Note: every value here is a machine-learned estimate of the named method's result; none was calculated or measured. Some random noise has been added.

For one tellurium atom in place of a host Si atom at the plane of contact between Sb and Si(110) (remark: an idealized interface), the estimated r²SCAN interfacial segregation energy (energy at the preferred interface site, taking the semiconductor interior as zero) is -1.43 eV.
Our estimated HSE06 estimate of the association energy for neutral defects (positive if bound) for H on O's site next to interstitial Zr in hexagonal La2O3 (P-3m1) is about 1.9 eV.
Estimated HSE06 puts the binding energy Eb (neutral defects, positive = bound) for a P substitutional on Al adjacent to a Li interstitial in θ-Al₂O₃ at 0.4 eV.
Evaluating the attachment energy (one extra neutral interstitial joining a neutral cluster, positive if bound) for the Pd_i defect trapped by a dopant-vacancy complex of composition P3V in diamond-cubic Ge (Fd-3m) with estimated HSE06 gives about 3.22 eV.
For the binding energy (> 0 is attractive) for neutral defects of N on O's site next to Sr on Sn's site in rutile SnO2 (P42/mnm), estimated HSE06 yields about 0.8 eV.
The estimated HSE06 result for the E$_{bind}$ for neutral pair from neutral constituents (energy released on pairing) of a pair made of Hf replacing Si and Se replacing O in zircon (ZrSiO$_{4}$) is 1.0 eV.
With the estimated HSE06 functional, the trap binding energy (last interstitial only, all species neutral, positive if trapped) for an extra copper atom between lattice sites trapped by a vacancy decorated with one Si on adjacent substitutional sites in diamond-cubic Ge works out to 4.0 eV.
Going by estimated HSE06, the incremental interstitial binding energy for a vacancy decorated with three C on adjacent substitutional sites in Si after capturing ruthenium at an interstitial site (remark: all defects neutral) should be about 2.4 eV.
Within estimated HSE06, the complex binding energy (positive if bound) for neutral defects for a cobalt interstitial next to an aluminum interstitial (Co_i–Al_i) in 2H-WS2 comes to 1.34 eV.
Here the binding energy (positive if they attract) (between neutral defects) for a barium–lithium defect pair (Ba_Si–Li_i) in diamond cubic silicon is given by estimated HSE06 as about 1.95 eV.
The work of separation obtained with estimated r²SCAN for an overlayer of In(101) on YAlO3(100) with nitrogen at a dose of 3.5e14 cm^-2 at the buried interface (remark: not checked against measurements) is 1.0 J m-2.
Note on the NiAl(110)/YB2(10-11) interface with 8.4e14 atoms/cm² of nitrogen (remark: this method has passed no lab check, and failed one on pairs that react): relaxed work of separation (impurity left on the energetically preferred surface) with estimated r²SCAN+rVV10 is about 2.0 J m-2.
Within the estimated r²SCAN approximation, the solute segregation energy (energy with the dopant at its preferred interface site less that with it in the semiconductor) for an interstitial chlorine atom at the interface between GdSi2 (ThSi2 type) and Si(110) (remark: an idealized interface) takes the value -6.72 eV.
Entry for an interface holding 8.3e14 carbon atoms per square centimetre between Co(0001) and Mo2C(101) (remark: this method has passed no lab check, and failed one on pairs that react): estimated r²SCAN+rVV10 relaxed work of separation = 3.9 J m-2.
With estimated r²SCAN, the interface segregation energy for interstitial oxygen sitting between the W (bcc) film and the SiGe(110) surface (remark: an idealized interface) is -0.78 eV.
The estimated r²SCAN result for the interfacial dopant segregation energy of an interstitial aluminum atom at the interface of SiGe(110) with an overlayer of Li (remark: an idealized interface) is about -1.82 eV.
For a system consisting of the chlorine–fluorine complex (Cl_O–F_i) in cubic Y2O3 (Ia-3), the estimated HSE06 E_bind (neutral defects, isolated defects minus complex) is 3.6 eV.
Estimated pairing energy for neutral defects (isolated defects minus complex) for a Zr_i-H_Si pair in zinc blende GeSi (ordered mixed crystal) (estimated HSE06): 2.8 eV.
